At the ML-r²SCAN+rVV10 level, the W(110)/Si₂N₂O(010) interface (remark: this method failed a lab check) shows a separation work of 2.84 J/m².
According to ML-r²SCAN+rVV10, non-crystalline Ge₀.₅₇As₀.₂₃Te₀.₂ (remark: a learned potential made the glass) has a Young's modulus (Y) of 46.2 GPa.
At the ML-r²SCAN+rVV10 with HSE06 band edges level, a Ga vacancy in GaP (gallium phosphide) (P6₃mc) (remark: further charges may be stable) shows a trap level Et − Ev (0/-) of 0.51 eV.
At the ML-r²SCAN+U level, a (001)-oriented surface of niobium nickel fluoride (NbNiF₆) (P1̄) (from the bulk band edges) shows an ionization potential of 5.60 eV.
At the ML-HSE level, rubidium sodium phosphide (RbNa₂P₉) (P1) shows a predicted band gap of 2.51 eV.
At the ML-HSE level, calcium silver fluoride (Ca₂Ag₃F₈) (C2/m) shows a predicted band gap of 0.05 eV.
At the ML-r²SCAN+rVV10 level, MgGeSe₃ (I4̄2d) shows a predicted band gap of 1.92 eV.
At the ML-r²SCAN+rVV10 level, GeTe₂Pd₂Se (Cmc2₁) shows a modulus of elasticity in shear of 18.8 GPa.